Approximate values from a learned model (not simulated directly)

[ML-r2SCAN+rVV10 on a learned potential's paths] ScBiSeSO [C2], vacancy-mediated bismuth self-diffusion, ion charge: 3, path: the easiest: migration energy = 1.30 eV
[ML-r2SCAN on a learned potential's paths] lithium vanadium fluoride (LiVF6) [P21], vacancy-mediated lithium self-diffusion, ion charge: 2, path: the easiest: migration energy = 0.72 eV
[ML-HSE06 on a learned potential's paths] nickel zinc oxide (Ni3ZnO4) [Cm], vacancy-mediated nickel self-diffusion, ion charge: 2, path: the easiest: migration energy = 0.91 eV
[ML-r2SCAN on a learned potential's paths] Y2Co2Ge2C [C2/m], C migration by the vacancy mechanism, path: the easiest: migration energy = 2.58 eV
[ML-r2SCAN on a learned potential's paths] chromium cadmium molybdenum oxide (CrCd2MoO8) [P21/c], vacancy-mediated cadmium self-diffusion, ion charge: 2, path: the easiest: migration energy = 1.20 eV
[ML-r2SCAN on a learned potential's paths] iron tin carbide (Fe3SnC) [Pm-3m], diffusion of interstitial carbon, path: the easiest: migration energy = 1.11 eV
[ML-r2SCAN on a learned potential's paths] BaTi4O9 [Pmmn], Ba migration by the interstitial mechanism, charge: 2, path: the easiest: migration energy = 3.34 eV
[ML-r2SCAN on a learned potential's paths] Ga2TaO5 [Pna21], O migration by the vacancy mechanism, charge: -2, path: the easiest: migration energy = 0.84 eV
[ML-r2SCAN on a learned potential's paths] Mn(SCN)2 [C2/m], vacancy-mediated manganese self-diffusion, ion charge: 2, path: the easiest: migration energy = 1.00 eV
[ML-r2SCAN on a learned potential's paths] CdGe3H2C3N2O4 [P1], vacancy-mediated oxygen self-diffusion, ion charge: -2, path: the easiest: migration energy = 0.87 eV
[ML-r2SCAN on a learned potential's paths] lanthanum gold tin sulfide (La3AuSnS7) [P63], vacancy-mediated gold self-diffusion, ion charge: 1, path: the easiest: migration energy = 0.88 eV
[ML-r2SCAN+U on a learned potential's paths] Y2Zr2O7 [Fd-3m], Y migration by the vacancy mechanism, charge: 3, path: the easiest: migration energy = 2.41 eV